Estimated by a model fitted to DFT

bulk 2H-tungsten diselenide (P6_3/mmc, No. 194), interstitial boron (B_i) diffusion, -1 charge state by estimated r²SCAN => migration barrier 1.28 eV